# Neural-network predictions for possibly hypothetical materials

Compound	Symmetry	Case	Functional	Median speed (heat carriers) [km/s]
CdSnO3	P21/m, #11	at 300 K	ML-r2SCAN+rVV10	2.74
CdBeTe2	Pca21, #29	at 300 K	ML-r2SCAN+rVV10	1.80
Gd4O4Se3	Cm, #8	at 300 K	ML-DFT (r2SCAN)	2.17
ZnNiGe2O6	Cmmm	at 300 K	ML-r2SCAN+U	3.60
Ni7Al16SnO32	Cm, #8	at 300 K	ML-r2SCAN+U	4.09
Mg4HfSn(CN2)2N4	P2/m	at 300 K	ML-DFT (r2SCAN)	3.35
Sr2La2NiTe2O12	R-3, #148	at 300 K	ML-r2SCAN+U	2.82
Sr2EuTaO6	P21/c, #14	at 300 K	ML-DFT (r2SCAN)	2.65
SrZnSb	C2/m	at 300 K	ML-r2SCAN+rVV10	1.92
Na3CdMg3AlF14	R-3m, #166	at 300 K	ML-DFT (r2SCAN)	2.74
CaSnAsP	I212121, #24	at 300 K	ML-r2SCAN+rVV10	1.85
ordered Hg0.5Cd0.5At2	P-4m2, #115	at 300 K	ML-r2SCAN+rVV10	1.000